Estimates from a network trained on simulations for known or invented materials (not simulated directly):

Crystal  Symmetry  Case  Method  Result
Sr6Te5S  C2/m  -  ML-r2SCAN+rVV10  predicted smallest same-k valence-to-conduction gap with SOC 2.33 eV
AgPtGaO4  Imma  -  ML-DFT-r2SCAN  mass density 8.54 g cm⁻³
PtNi3Mn4  R-3m  -  ML-DFT-r2SCAN  elastic constant C13 92 GPa
ZrFe2O5  Cmcm  (100)-oriented surface  ML-r2SCAN+U  filled surface-state position with respect to the VB maximum 0.190 eV
YPtBC  P6mm  -  ML-DFT-r2SCAN  reflectivity at 550 nm 43.0 %
BaNaBi  P63/mmc  (0001) surface  ML-r2SCAN+rVV10  directionally averaged tensile surface stress -0.01 N/m
Y2Sc6Nb2Co2Pd5  C2/m  -  ML-DFT-r2SCAN  resistivity–mean free path product along the worst axis 41.3 ×10⁻¹⁶ Ω m²
Sc3Ag2RbTe6  Pmn21  -  ML-r2SCAN+rVV10 shifted to the HSE06 gap  E_onset (direct absorption, α = 1/μm) 1.48 eV